Surrogate-model predictions for materials that may not exist.

Calculations on a crystalline NiW electrode on alumina, with 2 O/nm² at the interface with ML-r2SCAN (remark: a learned potential made the glass) yield an unrelaxed work of separation of 2.30 J/m^2.

With ML-PBEsol, we obtain for Hf6SrSb2 (P-62m) a resistivity ρ at 300 K of 76 uOhm cm.